formula & space group & system & theory & solution energy relative to the elemental solute [eV] \\
\hline
Rh & Fm-3m & dilute La solute & ML-r²SCAN & 0.44 \\